Calculated results with some random noise added

zinc-blende GaP, Si_Ga-V_P pair | approximate HSE06 (remark: Si_Ga–v_P can rearrange into a lower defect) | position of the +2/0 level above the VBM 0.81 eV
HfZrO4 (Pc), La on Hf's site next to Sc on Hf's site, an ordered alloy | approximate HSE06 (remark: the host may rearrange around La_Hf–Sc_Hf(+1); the host may rearrange around La_Hf–Sc_Hf(0)) | energy of the +1/0 transition above the valence band top 0.05 eV
polar orthorhombic HfO2, Al on Hf's site next to Mg on Hf's site | approximate HSE06 (remark: the host may rearrange around Al_Hf–Mg_Hf(0); the host may rearrange around Al_Hf–Mg_Hf(-1)) | position of the 0/-1 level above the VBM 1.34 eV
β-Ga2O3 (C2/m), S occupying one O site as a nearest neighbour of substitutional Be on the Ga site | approximate HSE06 | position of the +1/-1 level above the VBM 1.76 eV
hexagonal La2O3 (P-3m1), Hf_La-N_O pair | approximate HSE06 | ε(+3/0) − E_V 1.8 eV
rock-salt MgO, B_Mg-B_Mg complex | approximate HSE06 | (0/-1) level measured from the valence band maximum 6.02 eV
2H-AlN, complex of O replacing a N atom and a N atom at an interstitial site | approximate HSE06 (remark: O_N–N_i(+3) is lower with its parts further apart; the host may rearrange around O_N–N_i(+3); O_N–N_i(+2) is lower with its parts further apart; the host may rearrange around O_N–N_i(+2)) | transition level above valence band (+3/+2) 0.15 eV
beta-Si3N4, Mg_Si-P_Si pair | approximate HSE06 | energy of the -1/-3 transition above the valence band top 5.07 eV